According to an ML model of the study of a defect (r²SCAN+rVV10, against HSE06's band edges), the H interstitial in In2Al2SbAs3 (No. 5) (remark: further charges may be stable) has a defect's formation energy in mid-gap, under the growth that favours it of 1.8 eV.
At the ML-r²SCAN+rVV10 level, a P-3m1 SrMg2Sb2 (0001)/Fm-3m Ba2MgWO6 (110) stack (remark: this method failed a lab check) shows a work of separation of 0.8 J/m².
At the ML-r²SCAN+rVV10 level, the Be2SnAs2 (01-11) surface (No. 164) shows a work function of 4.3 eV.
At the ML-DFT-r2SCAN level, Ta7V7WPoO40 (No. 8) shows an energy of formation of -2.7 eV per atom.